BaNbO6Sb (#163), tin at the antimony position by ML-DD-RSH-CAM (remark: further charges may be stable) → transition level ε(−/0) measured from the VBM 2.41 eV
ordered In0.2Al0.8Sb (#44), cobalt at the indium position by ML-r2SCAN+rVV10 with HSE06 band edges (remark: further charges may be stable) → transition level ε(−/0) measured from the VBM 0.19 eV
ZnSeO4 (P212121), Fe on Zn's site by ML-HSE06 (remark: further charges may be stable) → transition level ε(−/0) measured from the VBM 4.65 eV
AsS3Sc (#160), hafnium at the scandium position by ML-HSE06 (remark: further charges may be stable) → transition level ε(−/0) measured from the VBM 1.67 eV
O4SbSc (#30), manganese at the scandium position by ML-r2SCAN with HSE06 band edges (remark: further charges may be stable) → transition level ε(−/0) measured from the VBM 3.34 eV
Hf7ZrO16 (P1), Ta on Zr's site by ML-HSE06 (remark: further charges may be stable) → transition level ε(−/0) measured from the VBM 4.91 eV
Tl4CrRhF10 (C2), P on Cr's site by ML-DD-RSH-CAM (remark: further charges may be stable) → transition level ε(−/0) measured from the VBM 4.51 eV
zinc gallium sulfide (#82), arsenic at the sulfur position by ML-r2SCAN with HSE06 band edges (remark: further charges may be stable) → transition level ε(−/0) measured from the VBM 1.68 eV
Ca2Se4Sn (#2), selenium antisite on the tin site by ML-r2SCAN+rVV10 with HSE06 band edges (remark: further charges may be stable) → transition level ε(−/0) measured from the VBM 1.37 eV
Ba2BiLaO6 (#12), nitrogen at the oxygen position by ML-HSE06 (remark: further charges may be stable) → transition level ε(−/0) measured from the VBM 2.04 eV
YCoS2 (R-3m), Co on Y's site by ML-r2SCAN with HSE06 band edges (remark: further charges may be stable) → transition level ε(−/0) measured from the VBM 0.61 eV
Ba2BrHO (#8), tellurium at the bromine position by ML-DD-RSH-CAM (remark: further charges may be stable) → transition level ε(−/0) measured from the VBM 2.33 eV
MoO8Ta2 (#1), tantalum vacancy by ML-HSE06 (remark: further charges may be stable) → transition level ε(−/0) measured from the VBM 1.72 eV
Ba7Zr(LaO3)6 (R-3), Y on Ba's site by ML-HSE06 (remark: further charges may be stable) → transition level ε(−/0) measured from the VBM 4.73 eV
germanium (#58), lattice vacancy by ML-DD-RSH-CAM (remark: further charges may be stable) → transition level ε(−/0) measured from the VBM 0.25 eV
Mg3MnSc3Te10Y (#1), antimony at the tellurium position by ML-HSE06 (remark: further charges may be stable) → transition level ε(−/0) measured from the VBM 0.31 eV